At the ML-r2SCAN meta-GGA level, monoclinic Zr₂MoSO₁₀ (100) (No. 15) shows an E_vac − E_VBM of 8.0 eV.
At the ML-r2SCAN meta-GGA level, the (101) surface of AgSbS2 (C2/c) shows an E_vac − E_VBM of 5.2 eV.
At the ML-r2SCAN meta-GGA level, the (10-10) surface of Sr4H6O (P63mc) shows an E_vac − E_VBM of 4.5 eV.
According to ML-r2SCAN+rVV10, the (111) surface of SeF6 (C2/m) has an E_vac − E_VBM of 10.3 eV.